Machine-learning estimates, not calculations

Pt$_{2}$B(0001) [P6$_{3}$/mmc]/NiSi$_{3}$P$_{4}$(100) [I-42m] | ML-predicted r2SCAN+rVV10 (remark: this method failed a lab check: work of separation) | work of separation 2.6 J/m²